# A fitted model's guesses (not calculations)

an ML model of a dielectric-dependent hybrid with spin–orbit coupling run on junction between BaTi0.25Hf0.75O3 and PbZrO3 on a (001) SrZr0.25Sn0.75O3 substrate (remark: this method failed a lab check) finished: electron barrier from the first layer into the second = -0.03 eV